# Surrogate-model predictions (not first-principles results)

formula & symmetry & theory & refractive index for 589 nm light polarised normal to the c axis \\
\hline
trigonal LuSrNaCl6 & P-31c, no. 163 & ML-r²SCAN+rVV10 shifted to the HSE06 gap & 1.71 \\
tetragonal TlAgS & P4/nmm, no. 129 & ML-r²SCAN+rVV10 shifted to the HSE06 gap & 3.82 \\
trigonal FeMnI6 & P-31m, no. 162 & ML-r²SCAN+U+rVV10 shifted to the HSE06 gap & 2.31 \\
tetragonal V4PbO9 & P4/n, no. 85 & ML-r²SCAN+U shifted to the HSE06 gap & 2.23 \\